# Machine-learning estimates for possibly hypothetical materials (not first-principles results)

Ge2ON2(110) (Cmc21)/indium arsenide (110) (F-43m) junction by ML-r²SCAN+rVV10 (remark: this method failed a lab check) -> work of separation W_sep 0.93 J/m²